Surrogate-model predictions

| Formula | Space group | System | Theory | Remark | Result |
|---|---|---|---|---|---|
| HfSiO4 | I41/amd | Se on O's site next to Zr on Hf's site | surrogate DFT-HSE06 | - | binding energy (positive if they attract) (Fermi level at the valence band's top) 0.28 eV |
| α-Al2O3 | - | Cl-for-O substitution adjacent to a Sr-for-Al substitution (Cl_O–Sr_Al) | surrogate DFT-HSE06 | shallow levels aren't counted | transition level above valence band (+3/+2) 0.01 eV |
| h-BN | P63/mmc | Cl-for-N substitution adjacent to antisite N on the B sublattice (Cl_N–N_B) | ML-DFT-HSE06 | shallow levels aren't counted | transition level below conduction band (+1/0) 1.97 eV |
| rhombohedral LiTaO3 | R3c | Ru_i diffusion, rhombohedral, q = 0 | surrogate DFT-HSE06 | - | migration barrier 1.36 eV |
| wurtzite AlN | - | As-for-N substitution adjacent to a W-for-Al substitution (As_N–W_Al) | ML-predicted DFT-HSE06 | shallow levels aren't counted | transition level above valence band (+2/+1) 2.48 eV |
| 4H-SiC | P63mc | Mn on C's site next to interstitial N | ML-predicted DFT-HSE06 | shallow levels aren't counted | transition level above valence band (+2/+1) 0.81 eV |
| β-Ga2O3 | C2/m | Li on Ga's site next to interstitial C | ML-predicted DFT-HSE06 | - | binding energy (positive if they attract) (between neutral defects) 5.69 eV |
| o-HfO2 | Pca21 | Li-for-Hf substitution adjacent to a Sn-for-Hf substitution (Li_Hf–Sn_Hf) | ML-estimated DFT-HSE06 | - | binding energy (positive if they attract) (Li_Hf(0) + Sn_Hf(0) → Li_Hf–Sn_Hf(0)) 0.36 eV |
| tetragonal ZrSiO4 | I41/amd | Cd_i diffusion, zircon-type, q = 0 | ML-estimated DFT-r2SCAN | - | migration barrier 0.26 eV |
| CuAu-I ordered In0.5Ga0.5As | P-4m2 | Al-for-In substitution adjacent to a Fe-for-In substitution (Al_In–Fe_In), ordered alloy | ML-estimated DFT-HSE06 | - | binding energy (positive if they attract) (between neutral defects) -0.02 eV |
| antiferrodistortive SrTiO3 | - | Be-for-Ti substitution adjacent to a Sn-for-Ti substitution (Be_Ti–Sn_Ti) | ML-DFT-HSE06 | shallow levels aren't counted | transition level above valence band (0/-2) 0.91 eV |
| cubic GaP | - | Mo-for-Ga substitution adjacent to interstitial K (Mo_Ga–K_i) | surrogate DFT-HSE06 | - | binding energy (positive if they attract) (Mo_Ga(-1) + K_i(+1) → Mo_Ga–K_i(0)) 0.67 eV |
| bixbyite In2O3 | - | S-for-O substitution adjacent to interstitial N (S_O–N_i) | ML-DFT-HSE06 | shallow levels aren't counted | transition level above valence band (+3/+1) 1.54 eV |
| cubic BAs | F-43m | Al-for-B substitution adjacent to a S-for-As substitution (Al_B–S_As) | ML-predicted DFT-HSE06 | shallow levels aren't counted | transition level above valence band (+1/-1) 1.69 eV |
| monoclinic ordered Hf0.5Zr0.5O2 | Pc | Ti-for-Hf substitution adjacent to a W-for-Hf substitution (Ti_Hf–W_Hf), ordered alloy | ML-estimated DFT-HSE06 | shallow levels aren't counted | transition level above valence band (-2/-4) 5.09 eV |
| cubic InP | F-43m | Ga-for-P substitution adjacent to interstitial Be (Ga_P–Be_i) | surrogate DFT-HSE06 | shallow levels aren't counted | transition level below conduction band (+2/+1) 1.1 eV |
| C | Fd-3m | Cu on C's site next to Si on C's site | ML-predicted DFT-HSE06 | shallow levels aren't counted | transition level above valence band (0/-1) 1.61 eV |
| m-ZrO2 | - | C-for-O substitution adjacent to an In-for-Zr substitution (C_O–In_Zr) | surrogate DFT-HSE06 | shallow levels aren't counted | transition level above valence band (+1/0) 3.21 eV |
| wurtzite GaN | - | Re-for-Ga substitution adjacent to interstitial Cu (Re_Ga–Cu_i) | ML-estimated DFT-HSE06 | - | binding energy (positive if they attract) (Re_Ga(-1) + Cu_i(+1) → Re_Ga–Cu_i(0)) 1.3 eV |
| alpha-quartz SiO2 | P3221 | K-for-Si substitution adjacent to a Si monovacancy (K_Si–V_Si) | ML-predicted DFT-HSE06 | shallow levels aren't counted | transition level above valence band (-3/-4) 5.79 eV |
| diamond-cubic Ge | - | substitutional Sn adjacent to interstitial F (Sn_Ge–F_i) | estimated DFT-HSE06 | - | binding energy (positive if they attract) (Fermi level at the valence band's top) -0.02 eV |
| diamond cubic Si | Fd-3m | substitutional Pd adjacent to substitutional Ta (Pd_Si–Ta_Si) | ML-predicted DFT-HSE06 | shallow levels aren't counted | transition level above valence band (0/-1) 0.92 eV |
| zincblende CdTe | - | Fe-for-Cd substitution adjacent to a Mg-for-Cd substitution (Fe_Cd–Mg_Cd) | ML-DFT-HSE06 | - | binding energy (positive if they attract) (between neutral defects) 0.08 eV |
| zinc-blende ZnSe | F-43m | C on Zn's site next to Hf on Zn's site | ML-DFT-HSE06 | shallow levels aren't counted | transition level below conduction band (+4/+2) 1.93 eV |